| Formula | Space group | Method | Enthalpy of formation [eV atom⁻¹] |
|---|---|---|---|
| CsKSnS3 | #15 | ML-r2SCAN+rVV10 | -1.1 |